Rough figures, taken from calculations and perturbed at random

diamond cubic Si, Pt_Si-S_Si pair by approximate HSE06 => transition level above valence band (+2/+1) 0.42 eV
diamond-cubic Ge in Fd-3m, complex of S on the Ge site and a vacancy on the Ge site by approximate HSE06 => thermodynamic charge transition level (0/-1) from the valence band -0.05 eV